compound; space group; theory; wavelength of the reflectance dip [nm]
Lu18V10Cr9C6O21; P3m1; ML-DFT (r2SCAN); 539
Zr4Bi2Sb; I-42d; ML-DFT (r2SCAN); 481
La7Al6Ni2; P-6m2; ML-DFT (r2SCAN); 533
ZrPtGa5; P4/mmm; ML-DFT (r2SCAN); 516
Ta3Nb4Ni16Mo; P63/mmc; ML-DFT (r2SCAN); 538
LaYAg2; P4/mmm; ML-DFT (r2SCAN); 528
Ti6BiSbN3; I-43d; ML-DFT (r2SCAN); 475
LaMgPd2P2; P-3m1; ML-DFT (r2SCAN); 597
ZrCaZn; I4mm; ML-DFT (r2SCAN); 449
MgRhZn4; P6/mmm; ML-DFT (r2SCAN); 470
K2U2HfS6; C2/m; ML-r²SCAN+rVV10; 600
GdTbPS; R3m; ML-DFT (r2SCAN); 626
LaMgIn5; P4/mmm; ML-DFT (r2SCAN); 469
CaLaPd5As2; P4/mmm; ML-DFT (r2SCAN); 522
Ba3Au2Ga3; Cmcm; ML-DFT (r2SCAN); 451
LiAuSn; F-43m; ML-DFT (r2SCAN); 419
BaPt4In2Sn; R-3m; ML-DFT (r2SCAN); 433
Sc2WRu3; P-3m1; ML-DFT (r2SCAN); 456
Tb2MnZnC; P4/mmm; ML-DFT (r2SCAN); 611
Ba2Rh2Ga3; C2/m; ML-DFT (r2SCAN); 511
Sr7Ca7AcCd2Co14; Amm2; ML-DFT (r2SCAN); 553
RhNiAl; Imma; ML-DFT (r2SCAN); 547
Sr4In3Sn; P4/mmm; ML-DFT (r2SCAN); 512
Ti4NiAu; P4/mmm; ML-DFT (r2SCAN); 466
BaCaCuAu; Amm2; ML-DFT (r2SCAN); 492
Sr2LaAg3; Cmmm; ML-DFT (r2SCAN); 562
TeNb2Se6; C2/m; ML-r²SCAN+rVV10; 494
Ba2Zn9Fe4Ge4Pd4; R-3; ML-DFT (r2SCAN); 535
ScRhSn; F-43m; ML-DFT (r2SCAN); 735
Pt6CrPd; I4/mmm; ML-DFT (r2SCAN); 449
SrCaAg; Cmcm; ML-DFT (r2SCAN); 522
Ca2Ir4Ga3Al; P-4m2; ML-DFT (r2SCAN); 568